## In0.625Al0.1875Ga0.1875As/Al0.75Ga0.25As0.4375Sb0.5625 heterostructure, (001) orientation, at the in-plane lattice constant of GaSb
ML-HSE06 + spin-orbit coupling results
predicted second layer's gap: 1.24 eV

## InAs/In0.6875Al0.25Ga0.0625As heterostructure, (001) orientation, at the in-plane lattice constant of InP
ML-HSE06 + spin-orbit coupling results
predicted second layer's gap: 0.90 eV

## In0.3125Al0.6875As0.3125Sb0.6875/AlAs0.125Sb0.875 heterostructure, (110) orientation, at the in-plane lattice constant of GaAs
ML-HSE06 + spin-orbit coupling results
predicted second layer's gap: 0.71 eV

## Ge0.875Sn0.125/Ge0.96875Sn0.03125 heterostructure, (001) orientation, at the in-plane lattice constant of InP
ML-HSE06 + spin-orbit coupling results
predicted second layer's gap: 0.274 eV